Machine-learning estimates, not calculations

- P63/mmc WS2(0001) on Fm-3m Rb2Se(110): ML-r2SCAN+rVV10 work of separation 0.3 J/m²
- Cmcm SrSn(010) on I4/mmm In(101): ML-r2SCAN+rVV10 work of separation 0.96 J/m²
- Fd-3m TiW(111) [bcc (111)] covered by Fm-3m Ir(100): ML-r2SCAN+rVV10 work of separation 6.47 J/m²
- F-43m GaP(110) covered by Cmc21 Sr2Nb2O7(010): ML-r2SCAN+rVV10 work of separation 0.93 J/m²
- I-42m Ag2ZnSnS4(001) covered by I4/mcm Mo2B(001): ML-r2SCAN+rVV10 (remark: this method failed a lab check: work of separation) work of separation 2.75 J/m²
- R-3m KNdS2(10-14) covered by Cmcm YGe3(010): ML-r2SCAN+rVV10 (remark: this method failed a lab check: work of separation) work of separation 1.01 J/m²
- R-3m PdCoO2(0001) covered by Pm-3m ScPt3(111): ML-r2SCAN+rVV10 work of separation 4.72 J/m²
- Im-3m Li(110) on Fm-3m NaBr(100): ML-r2SCAN+rVV10 (remark: this method failed a lab check: work of separation) work of separation 0.32 J/m²